# Learned estimates of DFT results for materials that may not exist (not first-principles results)

Calculations on Ca2IrSi3 (space group Fmmm) with ML-r2SCAN yield an elastic constant (C66) of 34.5 GPa.
Calculations on Ca3Ga21Si6Ni8Os14 (space group I-4m2) with ML-r2SCAN yield an elastic constant (C66) of 88.5 GPa.
With ML-r2SCAN, we obtain for VFe5Cu4 (space group P4/mmm) an elastic constant (C66) of 100.3 GPa.
With ML-r2SCAN, we obtain for Cu2TiSe3 (space group C2/m) an elastic constant (C66) of 27.7 GPa.
With ML-r2SCAN, we obtain for WRh5Ga4 (space group Pnc2) an elastic constant (C66) of 83.1 GPa.
Calculations on CaRuGa3 (space group Pna2_1) with ML-r2SCAN yield an elastic constant (C66) of 43.0 GPa.
Calculations on Ni2Rh4ZnV (space group P4/mmm) with ML-r2SCAN yield an elastic constant (C66) of 90.2 GPa.
With ML-r2SCAN, we obtain for Zr4SnSi7 (space group P-1) an elastic constant (C66) of 107.1 GPa.
Calculations on Te32Mn32CuBi2O10 (space group P-1) with ML-r2SCAN+rVV10 yield an elastic constant (C66) of 16.7 GPa.
With ML-r2SCAN, we obtain for La16Ag4IrRh (space group P4/mmm) an elastic constant (C66) of 15.3 GPa.
Calculations on YZr2V3 (space group P4/mmm) with ML-r2SCAN yield an elastic constant (C66) of 39.7 GPa.
Calculations on Zr2CoBi (space group P2_1/m) with ML-r2SCAN yield an elastic constant (C66) of 63.1 GPa.
With ML-r2SCAN, we obtain for Am2W3O12 (space group Pbcn) an elastic constant (C66) of 16.6 GPa.
Calculations on HfInGa2 (space group I-4m2) with ML-r2SCAN yield an elastic constant (C66) of 114.7 GPa.
With ML-r2SCAN, we obtain for SrMnRuAs2 (space group I-4m2) an elastic constant (C66) of 45.0 GPa.
Calculations on Y2CrSbO7 (space group Imma) with ML-r2SCAN+U yield an elastic constant (C66) of 111.8 GPa.
With ML-r2SCAN, we obtain for BaAu (space group Cmcm) an elastic constant (C66) of 15.3 GPa.
Calculations on C10H8MoN6O4S2 (space group P-1) with ML-r2SCAN+rVV10 yield an elastic constant (C66) of 8.6 GPa.
With ML-r2SCAN, we obtain for LaScCo4Ni4 (space group P4/mmm) an elastic constant (C66) of 39.2 GPa.
With ML-r2SCAN+U, we obtain for MgZrAs4O12 (space group C2/c) an elastic constant (C66) of 36.5 GPa.
Calculations on PtGe4P4 (space group P1) with ML-r2SCAN yield an elastic constant (C66) of 69.7 GPa.
With ML-r2SCAN, we obtain for Mg3SrSi8O8N8 (space group P1) an elastic constant (C66) of 79.4 GPa.
With ML-r2SCAN+U, we obtain for SrV3(BO3)4 (space group P1) an elastic constant (C66) of 83.2 GPa.
With ML-r2SCAN+rVV10, we obtain for Sr4O3Se (space group P2/c) an elastic constant (C66) of 42.9 GPa.